According to ML-r2SCAN+rVV10, LiBr(110)/Ca₃PN(110) (remark: this method failed a lab check) has a work per unit area to separate the interface into two free surfaces of 0.78 J/m^2.
At the ML-r2SCAN+rVV10 level, TaP(001)/RuB₂(110) (remark: this method failed a lab check) shows a work per unit area to separate the interface into two free surfaces of 4.86 J/m^2.
According to ML-r2SCAN+rVV10, ZnGeAs₂(100)/InGaP₂(001) [zincblende (100)] (remark: this method failed a lab check) has a work per unit area to separate the interface into two free surfaces of 1.52 J/m^2.
At the ML-r2SCAN+rVV10 level, orthorhombic perovskite BaTiO₃(100)/t-ZrO₂(100), coincidence cell 2 (remark: this method failed a lab check) shows a work per unit area to separate the interface into two free surfaces of 1.89 J/m^2.
According to ML-r2SCAN+rVV10, Ta(110)/AgAlSe₂(101) (remark: this method failed a lab check) has a work per unit area to separate the interface into two free surfaces of 2.30 J/m^2.
At the ML-r2SCAN+rVV10 level, BiGaO₃(001)/SrBi₂Ta₂O₉(100) (remark: this method failed a lab check) shows a work per unit area to separate the interface into two free surfaces of 1.60 J/m^2.
According to ML-r2SCAN+rVV10, V₂AlC(101̄0)/Si(100) (remark: this method failed a lab check) has a work per unit area to separate the interface into two free surfaces of 2.09 J/m^2.
According to ML-r2SCAN+rVV10, R-3m Sr3P2O8(0001) on F-43m InAs(111)A (remark: this method failed a lab check) has a work per unit area to separate the interface into two free surfaces of 0.54 J/m^2.
According to ML-r2SCAN+rVV10, AgCoO₂(101̄0)/Ga₂Se₃(010) (remark: this method failed a lab check) has a work per unit area to separate the interface into two free surfaces of 0.68 J/m^2.
At the ML-r2SCAN+rVV10 level, WTe₂(001)/ZnSb₂O₆(100) (remark: this method failed a lab check) shows a work per unit area to separate the interface into two free surfaces of 0.36 J/m^2.
According to ML-r2SCAN+rVV10, NaF(100)/SrGd₂O₄(001) (remark: this method failed a lab check) has a work per unit area to separate the interface into two free surfaces of 0.59 J/m^2.
According to ML-r2SCAN+rVV10, TiCoSb(110)/CuScO₂(101̄0) (remark: this method failed a lab check) has a work per unit area to separate the interface into two free surfaces of 1.45 J/m^2.
At the ML-r2SCAN+rVV10 level, TiC(100)/BaNiO₃(112̄0) (remark: this method failed a lab check) shows a work per unit area to separate the interface into two free surfaces of 1.55 J/m^2.
At the ML-r2SCAN+rVV10 level, NiAl(111)/CdBr₂(0001) [4H polytype] (remark: this method failed a lab check) shows a work per unit area to separate the interface into two free surfaces of 0.38 J/m^2.
According to ML-r2SCAN+rVV10, Si₃Ge(210) [diamond structure (310)]/SiC(110) [F4̄3m] (remark: this method failed a lab check) has a work per unit area to separate the interface into two free surfaces of 2.89 J/m^2.
According to ML-r2SCAN+rVV10, SrCaSi(001)/PdCoO₂(0001), coincidence cell 2 (remark: this method failed a lab check) has a work per unit area to separate the interface into two free surfaces of 3.83 J/m^2.
At the ML-r2SCAN+rVV10 level, LuNbO₄(010)/Bi₂Te₂Se(0001) (remark: this method failed a lab check) shows a work per unit area to separate the interface into two free surfaces of 0.31 J/m^2.
At the ML-r2SCAN+rVV10 level, Ta₂C(0001)/HgWO₄(010) [P2/c] (remark: this method failed a lab check) shows a work per unit area to separate the interface into two free surfaces of 3.31 J/m^2.
At the ML-r2SCAN+rVV10 level, LiCl(100)/TaP(001) (remark: this method failed a lab check) shows a work per unit area to separate the interface into two free surfaces of 1.16 J/m^2.
According to ML-r2SCAN+rVV10, P63/mmc GaSe(0001) on Pn-3m SiC2N4(111) (remark: this method failed a lab check) has a work per unit area to separate the interface into two free surfaces of 0.37 J/m^2.
At the ML-r2SCAN+rVV10 level, PdGa(100)/PbI₂(0001) [4H polytype] (remark: this method failed a lab check) shows a work per unit area to separate the interface into two free surfaces of 0.39 J/m^2.
At the ML-r2SCAN+rVV10 level, monoclinic HfO₂(111)/ZrSiSe(001) (remark: this method failed a lab check) shows a work per unit area to separate the interface into two free surfaces of 0.47 J/m^2.
At the ML-r2SCAN+rVV10 level, Ag(110)/AuZn(100), coincidence cell 4 (remark: this method failed a lab check) shows a work per unit area to separate the interface into two free surfaces of 2.26 J/m^2.
At the ML-r2SCAN+rVV10 level, YAg(110)/TaON(100) (remark: this method failed a lab check) shows a work per unit area to separate the interface into two free surfaces of 2.40 J/m^2.
At the ML-r2SCAN+rVV10 level, RbDyO₂(101̄4)/BaWO₄(112) (remark: this method failed a lab check) shows a work per unit area to separate the interface into two free surfaces of 0.73 J/m^2.
At the ML-r2SCAN+rVV10 level, PdAs₂(100)/HfN(100) (remark: this method failed a lab check) shows a work per unit area to separate the interface into two free surfaces of 2.04 J/m^2.
At the ML-r2SCAN+rVV10 level, SrHg(110)/CaIr₂P₂(101̄0) (remark: this method failed a lab check) shows a work per unit area to separate the interface into two free surfaces of 1.78 J/m^2.
According to ML-r2SCAN+rVV10, Ir₂Si(010)/MgF₂(110) (remark: this method failed a lab check) has a work per unit area to separate the interface into two free surfaces of 0.51 J/m^2.
According to ML-r2SCAN+rVV10, orthorhombic perovskite BaTiO₃(100)/CdCN₂(011̄2) (remark: this method failed a lab check) has a work per unit area to separate the interface into two free surfaces of 1.02 J/m^2.
At the ML-r2SCAN+rVV10 level, ZnSnAs₂(100)/CsO(011) (remark: this method failed a lab check) shows a work per unit area to separate the interface into two free surfaces of 0.34 J/m^2.
At the ML-r2SCAN+rVV10 level, NiSi₂(111)/Ba₂ZnO₃(001) (remark: this method failed a lab check) shows a work per unit area to separate the interface into two free surfaces of 1.42 J/m^2.
According to ML-r2SCAN+rVV10, Pt₂Si₃(0001)/tetragonal PbTiO₃(100) (remark: this method failed a lab check) has a work per unit area to separate the interface into two free surfaces of 1.81 J/m^2.